None of the values below was calculated or measured; each is a machine-learned estimate of what the named method would yield. Some random noise has been added.

Here the work of separation (relaxed, with the impurity staying on whichever surface gives the lower energy) for Sb(0001) on K2NiF4-type Sr2TiO4(001) with 0.71 ML of C trapped beneath the film (remark: not checked against measurements) is given by ML-estimated r2SCAN as 0.49 J/m2.
For Pt(001) on rock salt-type LiCl(001) with 2.9e14 O atoms per square centimetre between them (remark: this method failed a lab check: a work of adhesion's change between two substrates), the ML-estimated r2SCAN+rVV10 relaxed separation energy per unit area is 0.5 J/m².
The ML-estimated r2SCAN+rVV10 number for the relaxed work of separation (cost per unit area of detaching the film, with the impurity on the more favourable face) of the Cr(110)/MnP-type NiGe(210) interface after the addition of Cl at a coverage of 0.25 ML (remark: this method has passed no lab check, and failed one on pairs that react) is 1.4 J/m2.
We report the ML-estimated r2SCAN+rVV10 work of adhesion (energy per area to part the interface into relaxed surfaces, leaving the impurity where the energy is lower) for Au(111) on ZrO2(001) (baddeleyite structure) with B at a dose of 8.7e14 cm^-2 trapped beneath the film (remark: this method failed a lab check: a work of adhesion's change between two substrates) as 1.4 J/m2.
The ML-estimated r2SCAN data give the interfacial work of separation for an interface holding Zr at a coverage of 1/4 ML between Ni(111) and Ta-ended TaN(0001) (ε-TaN structure) (remark: not checked against measurements) as 5.3 J/m2.
Property: work of separation (relaxed separated slabs minus the joined interface, per unit area, with the impurity on its preferred side); system: Au(111) in contact with TiSi2(111) (C49 structure) across an interface containing S at 13.6 atoms per nm² (remark: not checked against measurements); ML-estimated r2SCAN value: 0.50 J/m2.
